PtPd₆Si [R-3]; ML-DFT (r2SCAN); absorption cross section per unit volume of a small sphere in water from 700 to 1350 nm: 4.1 μm²/μm³
Co4Si7B [P-3]; ML-DFT (r2SCAN); absorption cross section per unit volume of a small sphere in water from 700 to 1350 nm: 6.8 μm²/μm³
Sn2TaS6 [C2/m]; ML-r²SCAN+rVV10; absorption cross section per unit volume of a small sphere in water from 700 to 1350 nm: 4.4 μm²/μm³
La₂Sb₂O₅Se₂ [I4/mmm]; ML-DFT (r2SCAN); absorption cross section per unit volume of a small sphere in water from 700 to 1350 nm: 11 μm²/μm³
BaNi4As2 [Cmmm]; ML-DFT (r2SCAN); absorption cross section per unit volume of a small sphere in water from 700 to 1350 nm: 7.2 μm²/μm³
In₃Cu₂RhCa₃ [P-62m]; ML-DFT (r2SCAN); absorption cross section per unit volume of a small sphere in water from 700 to 1350 nm: 5.2 μm²/μm³
Ta₁₀Ge₆Si [P-31m]; ML-DFT (r2SCAN); absorption cross section per unit volume of a small sphere in water from 700 to 1350 nm: 4.5 μm²/μm³
Ni₂LaZrAs₂ [P-3m1]; ML-DFT (r2SCAN); absorption cross section per unit volume of a small sphere in water from 700 to 1350 nm: 6.4 μm²/μm³
TiRuRhPt [Pmmm]; ML-DFT (r2SCAN); absorption cross section per unit volume of a small sphere in water from 700 to 1350 nm: 3.3 μm²/μm³
WTe₅ [C2/m]; ML-r²SCAN+rVV10; absorption cross section per unit volume of a small sphere in water from 700 to 1350 nm: 4.3 μm²/μm³
SrLa7Al7Zn22Sn5 [R3m]; ML-DFT (r2SCAN); absorption cross section per unit volume of a small sphere in water from 700 to 1350 nm: 3.4 μm²/μm³
GaRhBa₃ [C2/m]; ML-DFT (r2SCAN); absorption cross section per unit volume of a small sphere in water from 700 to 1350 nm: 7.5 μm²/μm³
VLa₆Te₃Se₂S₃ [I4mm]; ML-r²SCAN+rVV10; absorption cross section per unit volume of a small sphere in water from 700 to 1350 nm: 14 μm²/μm³
AlMgBa [I4/mmm]; ML-DFT (r2SCAN); absorption cross section per unit volume of a small sphere in water from 700 to 1350 nm: 5.5 μm²/μm³
MgZnCuPd₄ [P4/mmm]; ML-DFT (r2SCAN); absorption cross section per unit volume of a small sphere in water from 700 to 1350 nm: 5.4 μm²/μm³
SmAuBi2 [P4/nmm]; ML-r²SCAN+rVV10; absorption cross section per unit volume of a small sphere in water from 700 to 1350 nm: 4.0 μm²/μm³
BaGa₂CoSi₂Ni₃ [P4mm]; ML-DFT (r2SCAN); absorption cross section per unit volume of a small sphere in water from 700 to 1350 nm: 6.1 μm²/μm³
SnIn₃Au₄La₂ [P-4m2]; ML-DFT (r2SCAN); absorption cross section per unit volume of a small sphere in water from 700 to 1350 nm: 6.2 μm²/μm³
In₂AuHf₃ [P4/mmm]; ML-DFT (r2SCAN); absorption cross section per unit volume of a small sphere in water from 700 to 1350 nm: 6.3 μm²/μm³
Ca5CeAgBi2As4 [P-4]; ML-r²SCAN+rVV10; absorption cross section per unit volume of a small sphere in water from 700 to 1350 nm: 7.5 μm²/μm³
Ca5As2Sn [I4/mcm]; ML-DFT (r2SCAN); absorption cross section per unit volume of a small sphere in water from 700 to 1350 nm: 2.3 μm²/μm³
Ni4As5Ag [P4/mmm]; ML-DFT (r2SCAN); absorption cross section per unit volume of a small sphere in water from 700 to 1350 nm: 4.3 μm²/μm³
CrTiSb [Cmcm]; ML-DFT (r2SCAN); absorption cross section per unit volume of a small sphere in water from 700 to 1350 nm: 4.1 μm²/μm³
TiInZn4 [F-43m]; ML-DFT (r2SCAN); absorption cross section per unit volume of a small sphere in water from 700 to 1350 nm: 3.7 μm²/μm³
Ru₃Pd₃Zr₃Y [Pm-3m]; ML-DFT (r2SCAN); absorption cross section per unit volume of a small sphere in water from 700 to 1350 nm: 5.5 μm²/μm³
Mg₉La₂Sr [R-3m]; ML-DFT (r2SCAN); absorption cross section per unit volume of a small sphere in water from 700 to 1350 nm: 4.5 μm²/μm³
AlNbTiB₆ [P-6m2]; ML-DFT (r2SCAN); absorption cross section per unit volume of a small sphere in water from 700 to 1350 nm: 4.3 μm²/μm³
EuAg2O2 [I4/mmm]; ML-DFT (r2SCAN); absorption cross section per unit volume of a small sphere in water from 700 to 1350 nm: 12 μm²/μm³
Co₂SrAs₂ [I4/mmm]; ML-DFT (r2SCAN); absorption cross section per unit volume of a small sphere in water from 700 to 1350 nm: 9 μm²/μm³
Hf2ZrIr3 [P-3m1]; ML-DFT (r2SCAN); absorption cross section per unit volume of a small sphere in water from 700 to 1350 nm: 5.2 μm²/μm³
SnIn₂Ba₅ [I4/mcm]; ML-DFT (r2SCAN); absorption cross section per unit volume of a small sphere in water from 700 to 1350 nm: 6.9 μm²/μm³
SnRh₂Mg [P4/mmm]; ML-DFT (r2SCAN); absorption cross section per unit volume of a small sphere in water from 700 to 1350 nm: 6.0 μm²/μm³